ML estimates for real and hypothetical materials (not calculations)

compound & symmetry & functional & formation enthalpy [eV atom⁻¹] \\
\hline
K$_{3}$Sc$_{3}$Si$_{3}$WSe$_{13}$S & P2$_{1}$ & ML-DFT (r2SCAN) & -1.2 \\
intermetallic V$_{3}$CoRu$_{2}$ & P4/mmm & ML-DFT (r2SCAN) & -0.2 \\
CaZnPH & P4/nmm & ML-hybrid DFT (HSE06) & -0.8 \\
Ru13Ir8B8 & Fm-3m & ML-DFT (r2SCAN) & -0.2 \\
intermetallic LiOsW$_{2}$ & Imm2 & ML-DFT (r2SCAN) & 0.1 \\
tin tantalum selenide (SnTaSe$_{2}$) & P6$_{3}$/mmc & ML-DFT (r2SCAN) & -0.7 \\
lithium copper zirconium oxide (Li$_{2}$CuZrO$_{4}$) & I$\bar{4}$m2 & ML-r2SCAN+U & -2.4 \\
Pt2RhTe6 & P-31m & ML-r2SCAN+rVV10 & -0.4 \\